{"compound": "silver protactinium oxide (AgPaO3)", "space_group": "Pm-3m", "method": "ML-r2SCAN", "band gap pressure coefficient [meV/GPa]": -2}